Predictions of a model fitted to DFT for materials that may not exist.

Crystal; Symmetry; Case; Functional; Remark; Result
S8O; Pca21; -; ML-r2SCAN+D4; -; predicted energy band gap 2.40 eV
HgSb2F12; P-1; -; ML-HSE06; -; predicted energy band gap 5.18 eV
Fm-3m YN(100) on Pca21 ZrO2(110); -; -; ML-r2SCAN+rVV10 with HSE06 band edges; -; ΔEv (YN relative to ZrO2) 2.29 eV
ZnTe(100) (F-43m) with a MgSe2(100) (Pa-3) overlayer; -; -; ML-r2SCAN+rVV10; this method failed a lab check; interfacial work of separation 0.56 J m-2
Cu2SrMgS2F2; P4mm, #99; -; ML-HSE06; -; ε∞ 4.56
Zn; Fm-3m; dilute V solute; ML-r2SCAN; -; impurity solution energy relative to its pure element 0.21 eV
Ba3GeO4; Pnma; (010) surface, from the bulk band edges; ML-r2SCAN; -; ionization energy 2.51 eV
monolayer SnS on Mo(110); -; -; ML-r2SCAN+rVV10 with HSE06 band edges; this method failed a lab check; ΦBn 0.88 eV
InRbS2; R-3m, #166; -; ML-r2SCAN; -; static εr 12.2
a-Al₀.₅₆Ta₀.₃₇Sr₀.₀₇O₀.₉₅₆N₀.₅₈₆; -; -; ML-r2SCAN+rVV10; a learned potential made the glass; dens. 5.95 g/cc
BaC6O13; P-1, #2; -; ML-r2SCAN; -; orientation-averaged linear expansion coefficient α(300 K) 18.9 ×10⁻⁶ K⁻¹
ordered Ta3.5Nb7.5BC7; R-3m, #166; -; ML-r2SCAN, quasi-harmonic to first order; -; r²SCAN orientation-averaged coefficient of linear thermal expansion at 300 K 5.1 ×10⁻⁶ K⁻¹
Si0.78125Ge0.21875/Cd0.625Mg0.375S on Ge(110); -; -; ML-HSE06+SOC; this method failed a lab check; ΔEc (Cd0.625Mg0.375S relative to Si0.78125Ge0.21875) -0.04 eV
Li2Pt3P4O14; P-1, #2; -; ML-HSE06; -; formation energy per atom -1.81 eV per atom
VP4O12; Pbcn, #60; -; ML-HSE06; -; ε∞ 2.75
BeRb2GeTe4; C2, #5; -; ML-HSE06; -; predicted energy band gap 1.50 eV